CsY(NI2)4 in C2/c by ML-r2SCAN shifted to the HSE06 gap -> birefringence at long wavelengths 0.233